Compound	Symmetry	Case	Method	Result
LiTlSiO4	Pnma	at 300 K	ML-r2SCAN meta-GGA	phonon thermal conductivity of the isotopically pure crystal 2.26 W/(m·K)
Gd2SrO4	C2/m	at 300 K	ML-r2SCAN meta-GGA	phonon thermal conductivity of the isotopically pure crystal 4.6 W/(m·K)
H2Hf2O3	P21/c, no. 14	at a temperature of 300 K	ML-r2SCAN meta-GGA	phonon thermal conductivity of the isotopically pure crystal 13.5 W/(m·K)
LaCrTeO6	P-31c	at 300 K	ML-r²SCAN+U	phonon thermal conductivity of the isotopically pure crystal 7.7 W/(m·K)
B2OS2	P-3m1	temperature: 300	ML-r²SCAN+rVV10	direction-averaged phonon thermal conductivity of the isotopically pure crystal at room temperature from the Boltzmann transport equation with r2SCAN 55 W/(m·K)
Zn2CSiN4	P21, no. 4	-	ML-r2SCAN meta-GGA	direction-averaged phonon thermal conductivity of the isotopically pure crystal at room temperature from the Boltzmann transport equation with r2SCAN 17.3 W/(m·K)
Lu2V2O7	P1, no. 1	at a temperature of 300 K	ML-r²SCAN+U	phonon thermal conductivity of the isotopically pure crystal 4.1 W/(m·K)
Mg2CoWO6	P-4, no. 81	at a temperature of 300 K	ML-r²SCAN+U	phonon thermal conductivity of the isotopically pure crystal 6.1 W/(m·K)
SmPO4	I41/a, no. 88	at a temperature of 300 K	ML-r2SCAN meta-GGA	phonon thermal conductivity of the isotopically pure crystal 9.0 W/(m·K)
K3Y3Si2SeO9	C2	temperature: 300	ML-r2SCAN meta-GGA	direction-averaged phonon thermal conductivity of the isotopically pure crystal at room temperature from the Boltzmann transport equation with r2SCAN 1.51 W/(m·K)
Lu2Cu(SO4)2(TeO3)2	P-1, no. 2	at a temperature of 300 K	ML-r2SCAN meta-GGA	phonon thermal conductivity of the isotopically pure crystal 2.21 W/(m·K)
Cu16GaB15S32	P-4, no. 81	-	ML-r2SCAN meta-GGA	direction-averaged phonon thermal conductivity of the isotopically pure crystal at room temperature from the Boltzmann transport equation with r2SCAN 6.2 W/(m·K)